Approximate values from a learned model for possibly hypothetical materials (not calculations):

When Zr₃Al₃C₅(0001) [P6₃/mmc] on top of Mg₂Si(110) [Fm-3m] is calculated with ML-r2SCAN+rVV10, the shortest distance across the interface is 2.50 Å.
When CaTiO₃(100) [Pnma] on top of GaSb(100) [F-43m] is calculated with ML-r2SCAN+rVV10, the shortest distance across the interface is 1.91 Å.
We ran ML-r2SCAN+rVV10 on Pnma SrSnO3(001) on I4/mcm BaTe2(112) and found that its shortest distance across the interface is 2.51 Å.
When Zn₃P₂(001) [P4₂/nmc] on top of Ga₂O₃(100) [C2/m] is calculated with ML-r2SCAN+rVV10, the shortest distance across the interface is 2.07 Å.
When MoS₂(0001) [P6₃/mmc] on top of SrN₆(001) [Fddd] is calculated with ML-r2SCAN+rVV10, the shortest distance across the interface is 3.06 Å.
When NbSe₂(0001) [P6₃/mmc] on top of KAgO(110) [I4/mmm] is calculated with ML-r2SCAN+rVV10, the shortest distance across the interface is 3.24 Å.
We ran ML-r2SCAN+rVV10 on TiRu(110) [Pm-3m] on top of PdGe(101) [Pnma] and found that its shortest distance across the interface is 2.46 Å.
When Fm-3m Mg2Si(110) on Fm-3m GeTe(100) is calculated with ML-r2SCAN+rVV10, the shortest distance across the interface is 2.50 Å.
We ran ML-r2SCAN+rVV10 on MnTe(10-12) [P6₃/mmc] on top of SrTiO₃(100) [Pm-3m] and found that its shortest distance across the interface is 2.06 Å.
When PdSi(011) [Pnma] on top of CaCrO₄(100) [I4₁/amd] is calculated with ML-r2SCAN+rVV10, the shortest distance across the interface is 1.64 Å.
When ZnSe(100) [F-43m] on top of CuAlSe₂(101) [I-42d] is calculated with ML-r2SCAN+rVV10, the shortest distance across the interface is 2.35 Å.
We ran ML-r2SCAN+rVV10 on Pt₂B(0001) [P6₃/mmc] on top of As₂O₅(101) [P2₁2₁2₁] and found that its shortest distance across the interface is 1.96 Å.
We ran ML-r2SCAN+rVV10 on SnSe(010) [Cmcm] on top of ScVO₄(101) [I4₁/amd] and found that its shortest distance across the interface is 2.59 Å.
We ran ML-r2SCAN+rVV10 on Fm-3m Pd(110) on I41/amd ScPO4(110) and found that its shortest distance across the interface is 2.14 Å.
We ran ML-r2SCAN+rVV10 on HfS₂(0001) [P-3m1] on top of WN(0001) [P-6m2] and found that its shortest distance across the interface is 2.34 Å.
When MgAu(100) [Pm-3m] on top of Sn(100) [I4₁/amd], coincidence cell 3 is calculated with ML-r2SCAN+rVV10, the shortest distance across the interface is 2.80 Å.
When TiO₂(110) [P4₂/mnm] on top of Ga₂O₃(01-12) [R-3c], coincidence cell 2 is calculated with ML-r2SCAN+rVV10, the shortest distance across the interface is 1.85 Å.
We ran ML-r2SCAN+rVV10 on MgAu(100) [Pm-3m] on top of CaF₂(111) [Fm-3m] and found that its shortest distance across the interface is 2.09 Å.
When Fm-3m MgS(100) on Cmc21 Rb2Se3(110) is calculated with ML-r2SCAN+rVV10, the shortest distance across the interface is 2.80 Å.
We ran ML-r2SCAN+rVV10 on HfZrO₄(101) [P-1] [baddeleyite (-101)] on top of SrS(100) [Fm-3m] and found that its shortest distance across the interface is 2.43 Å.
We ran ML-r2SCAN+rVV10 on BaO(100) [Fm-3m] on top of Ba₂BiSbO₆(01-12) [R-3] and found that its shortest distance across the interface is 2.35 Å.
When Cmcm V2B3(010) on Fd-3m C(100) is calculated with ML-r2SCAN+rVV10, the shortest distance across the interface is 1.86 Å.
We ran ML-r2SCAN+rVV10 on MgAg(100) [Pm-3m] on top of Bi₂GeTe₄(0001) [R-3m] and found that its shortest distance across the interface is 2.82 Å.
When LaSeF(10-10) [P6₃/mmc] on top of Y₂O₃(100) [C2/m] is calculated with ML-r2SCAN+rVV10, the shortest distance across the interface is 2.16 Å.
When Fm-3m TaC(100) on Cmc21 Rb2S3(110) is calculated with ML-r2SCAN+rVV10, the shortest distance across the interface is 2.60 Å.
We ran ML-r2SCAN+rVV10 on HfZrO₄(001) [P-1] [baddeleyite (001)] on top of SeO₂(100) [P4₂/mbc] and found that its shortest distance across the interface is 1.96 Å.
We ran ML-r2SCAN+rVV10 on Fm-3m Au(111) on F-43m GaP(111)A, fit 3 and found that its shortest distance across the interface is 2.39 Å.
When NdAlO₃(11-20) [R-3c] on top of MoO₃(100) [Pnma] is calculated with ML-r2SCAN+rVV10, the shortest distance across the interface is 2.37 Å.
When I41md NbAs(001) on Pmc21 AlInN2(010) [wurtzite (10-10)], fit 3 is calculated with ML-r2SCAN+rVV10, the shortest distance across the interface is 2.04 Å.
We ran ML-r2SCAN+rVV10 on KMgF₃(100) [Pm-3m] on top of CuGaSe₂(110) [I-42d], coincidence cell 2 and found that its shortest distance across the interface is 2.04 Å.
We ran ML-r2SCAN+rVV10 on P-62m Pd2Ge(10-10) on I-42d CuBS2(101) and found that its shortest distance across the interface is 2.28 Å.
When RbNdS₂(0001) [R-3m] on top of Co₂MnSn(111) [Fm-3m] is calculated with ML-r2SCAN+rVV10, the shortest distance across the interface is 3.03 Å.